This document contains no calculations or measurements, only machine-learned estimates of what each named method would give. Some random noise has been added.

[ML-predicted r²SCAN] The relaxed separation energy per unit area for Pt(111) bonded to VN(001) with H at 1/2 monolayer coverage in between (remark: not checked against measurements) is 0.9 J m⁻².
At the ML-predicted HSE06 level, the E_bind (neutral pair from neutral constituents, positive if bound) for the Ru–Hf complex (Ru_Ge–Hf_i) in Ge is 1.8 eV.
Based on ML-predicted HSE06, the association energy (isolated defects minus complex) for neutral defects for interstitial Hf next to interstitial Hf in diamond-cubic Ge (Fd-3m) is estimated at 1.5 eV.
What does ML-predicted r²SCAN give for the work of separation of the Co(0001)-on-tetragonal zirconia-type ZrO2(001) interface carrying Cl impurities at 3.9e14 cm⁻² (remark: not checked against measurements)? 0.1 J m⁻².
At the ML-predicted r²SCAN level, the segregation energy (energy change on moving the dopant from inside the semiconductor to its most stable interface site) for P on the Si sublattice placed at the La-on-Si(001) interface (remark: an idealized interface) is -1.78 eV.
We consider NiAl(110)/HfSi2(101) with Al at 5.3 atoms per nm² between film and substrate (remark: not checked against measurements), for which the ML-predicted r²SCAN work of separation after relaxation is 2.4 J m⁻².
The short answer is that the ML-predicted r²SCAN work of separation for Tl(0001) on MoB2(01-12) with S at a coverage of 1.42 ML where the two meet (remark: not checked against measurements) is about 0.50 J m⁻².
With ML-predicted r2SCAN+rVV10, the relaxed work of separation for the Mo(110)-on-B-terminated TiB2(0001) interface carrying 5.5 atoms of H per square nanometre (remark: this method has passed no lab check, and failed one on pairs that react) is 5.10 J m⁻².
In ML-predicted HSE06, the neutral-pair binding energy (positive when the pair is more stable than its separate neutral parts) associated with an added O atom on top of the layer with Se on the S sublattice as its nearest neighbour in WS2 monolayer is 0.3 eV.
Next is Nb at a substitutional site paired with W at a substitutional site in diamond cubic Si, where ML-predicted HSE06 puts the pairing energy (isolated defects minus complex) for neutral defects at about 2.5 eV.
[ML-predicted r2SCAN+rVV10] The work of separation (relaxed separated slabs minus the joined interface, per unit area, with the impurity on its preferred side) for CuAu(101) in contact with V2C(110) across an interface containing S at 11.7 atoms per nm² (remark: this method has passed no lab check, and failed one on pairs that react) is 1.2 J m⁻².
With exchange and correlation described by ML-predicted HSE06, the binding energy of the complex for neutral defects (isolated defects minus complex) for the Ti_{Si}-Ti_{Si} complex in diamond cubic Si (Fd-3m) is 1.9 eV.
We report the ML-predicted r²SCAN segregation energy per atom (most stable interface position minus a position inside the semiconductor) for a single Cr interstitial placed at the Hf-on-Si(110) interface (remark: an idealized interface) as -2.6 eV.
For the E_b (positive if bound) for neutral pair from neutral constituents of selenium-site bromine paired with interstitial aluminum in zinc(II) selenide (ZnSe), ML-predicted HSE06 yields 0.6 eV.
What does ML-predicted HSE06 give for the complex binding energy (neutral defects, positive = bound) of the Br-Hf pair (BrGe–HfSi) in zinc-blende SiGe (alloy in an ordered configuration)? 2.1 eV.
For reference, the ML-predicted HSE06 E$_{bind}$ (neutral pair from neutral constituents, > 0 is attractive) for a vacancy of Zn next to interstitial O in InGaZnO4 (P2/m, an ordered alloy) is 1.8 eV.
The entry for Sb substituting for Si sitting between the ZrMo2 film and the Si(110) surface (remark: an idealized interface) records the ML-predicted r²SCAN best-site segregation energy as -1.3 eV.
Our ML-predicted r²SCAN estimate of the interfacial dopant segregation energy for the Er3Si5/Ge(001) heterointerface hosting a single Nb interstitial (remark: an idealized interface) is -2.4 eV.
